{"formula": "Fe2SnS2", "sg": "I4/mmm", "case": "(100) slab", "xc": "ML-RPBE", "RPBE ΔE_ads(*O) [eV]": 0.7}
{"formula": "Ni6IrCu", "sg": "P4/mmm", "case": "(111) slab", "xc": "ML-RPBE", "RPBE ΔE_ads(*N) [eV]": -0.1}